Calculated results with some random noise added

o-HfO2 (space group Pca21), Ti on Hf's site next to interstitial H by approximate HSE06 => transition level below conduction band (+2/+1) 5.49 eV
monoclinic ZrO2 (space group P21/c), C on O's site next to Ca on Zr's site by approximate HSE06 (remark: the host may rearrange around C_O–Ca_Zr(+2)) => +4/+2 level below the conduction band minimum 2.51 eV